Surrogate-model predictions

monoclinic Ga2O3, nearest-neighbor pair of interstitial N and N replacing an O atom; surrogate HSE06 (remark: shallow levels aren't counted); +4/+3 charge-state transition energy above the VBM: 0.69 eV
wurtzite AlN, Ni at an interstitial site in the first coordination shell of a single K interstitial; ML-predicted HSE06 (remark: shallow levels aren't counted); +3/+2 ionization level above the VBM: 0.64 eV
zinc-blende InP (F-43m), complex of substitutional Cu on the In sublattice and a Cr atom at an interstitial site; estimated HSE06 (remark: shallow levels aren't counted); transition level below conduction band (0/-1): 0.27 eV
SiGe (F-43m), migration of interstitial Lu, ordered zinc-blende, charge +3; surrogate r2SCAN; migration enthalpy: 1.53 eV
α-Al2O3, Ba substituting for Al next to La in place of one Al atom; ML-HSE06; binding energy (positive if they attract) (between neutral defects): 0.67 eV
rutile SnO2, +1 state of Ga(i); surrogate HSE06; energy barrier for diffusion (excluding formation): 0.77 eV
HfZrO4 (Pc), vacancy of Hf next to interstitial O, an ordered alloy; ML-estimated HSE06 (remark: shallow levels aren't counted); (-2/-4) level measured from the valence band maximum: 2.26 eV
wurtzite ZnO, chlorine on the oxygen site next to indium substituting for zinc; ML-predicted HSE06; binding energy (Fermi level at the conduction band's bottom): -0.79 eV
4H-SiC, complex of boron replacing a carbon atom and palladium on the carbon site; ML-predicted HSE06 (remark: shallow levels aren't counted); transition level above valence band (+1/0): 1.1 eV
BAs (F-43m), Si migration by the interstitial mechanism, zinc-blende, charge 0; surrogate r2SCAN; rate-limiting migration barrier: 1.15 eV
α-GaN, Ag_Ga substitutional defect with a single Fe atom replacing Ga as its nearest neighbour; ML-estimated HSE06; binding energy for Ag_Ga(-2) + Fe_Ga(0) → Ag_Ga–Fe_Ga(-2): 0.11 eV
HfSiO4 (I41/amd), Re on Hf's site next to Se on O's site; estimated HSE06; binding energy of the +2 complex: 0.83 eV
polar orthorhombic HfO2, complex of calcium substituting for hafnium and a Sn_Hf substitution; ML-predicted HSE06 (remark: shallow levels aren't counted); -2/-4 ionization level above the VBM: 4.93 eV
LaAlO3, Mn interstitial, q = +2, rhombohedral; surrogate HSE06; long-range migration barrier: 1.4 eV
diamond cubic Si, Co interstitial paired with a Li_i interstitial; surrogate HSE06 (remark: shallow levels aren't counted); ε(+2/+1) referenced to the valence band edge: 0.68 eV
monoclinic ZrO2 (P21/c), As replacing an O atom paired with a Ti atom occupying a Zr site; ML-HSE06 (remark: shallow levels aren't counted); +1/-1 level below the conduction band minimum: 2.66 eV
fluorite CaF₂, I substituting for F next to interstitial vanadium; surrogate hybrid DFT (HSE06) (remark: shallow levels aren't counted); transition level above valence band (+3/+2): 1.69 eV
Si3N4 (P63/m), migration of interstitial boron, β-phase, charge 0; surrogate r2SCAN; migration barrier: 1.06 eV
alpha-quartz GeO2 (P3121), nearest-neighbour configuration of the Co interstitial and the Li interstitial; ML-HSE06 (remark: shallow levels aren't counted); thermodynamic charge transition level (+3/+2) from the valence band: 1.63 eV
diamond, S on C's site next to interstitial Mn; ML-HSE06 (remark: shallow levels aren't counted); transition level above valence band (+2/+1): 1.48 eV
bulk 2H-WS2, P interstitial with charge -1; estimated r2SCAN; migration enthalpy: 1 eV
α-quartz SiO2, Nb substituting for Si beside substitutional I on the O sublattice; surrogate HSE06 (remark: shallow levels aren't counted); ε(+2/+1) above the valence band maximum: 3.01 eV
cuprite Cu2O, C in interstitial configuration carrying total charge +4; surrogate r2SCAN; diffusion barrier: 1.08 eV
Sc2O3 (Ia-3), -1 state of N on interstitial sites, bixbyite; ML-predicted r2SCAN; activation energy for migration: 1.55 eV
fcc Ag, Ga_Ag bound to a nearest-neighbour Ag vacancy; ML-predicted r2SCAN; migration barrier: 0.56 eV
MgO (Fm-3m), migration of interstitial Bi, rock-salt, charge -1; ML-estimated r2SCAN; kinetic barrier to long-range diffusion: 1.05 eV
zircon, ZrSiO4, 1NN complex of substitutional Sn on the Zr site with the Ca-on-Zr substitution; estimated HSE06 (remark: shallow levels aren't counted); 0/-2 ionization level above the VBM: 1 eV
bixbyite In2O3, Be on the In site paired with substitutional Re on the In sublattice; ML-estimated HSE06 (remark: shallow levels aren't counted); +2/+1 level, VBM-referenced: 2.29 eV
crystalline InGaZnO4, with Ga and Zn ordered in rows, nearest-neighbor pair of a sodium atom at an interstitial site and substitutional strontium on the zinc sublattice; estimated HSE06; binding energy (positive if they attract) (Sr_Zn(0) + Na_i(+1) → Sr_Zn–Na_i(+1)): 0.12 eV
zinc-blende GaP, Be_Ga-V_Ga complex; ML-estimated HSE06 (remark: shallow levels aren't counted); -2/-3 transition level relative to the CBM (downward): 1.16 eV
Si2N2O (Cmc21), S on O's site next to interstitial vanadium (V, which isn't a vacancy); ML-HSE06 (remark: shallow levels aren't counted); triple donor level (3+/2+) above E_v: 0.64 eV
La2O3, vacancy-assisted I on O sites (with V_O) carrying total charge +1, hexagonal; ML-predicted r2SCAN; energy barrier for diffusion (excluding formation): 2.8 eV